Learned estimates of DFT results for known or invented materials (not simulated directly)

At the ML-r2SCAN level, amorphous Ni35Ta35B19Y11 (remark: a learned potential made the glass) shows a formation energy of -0.16 eV/atom.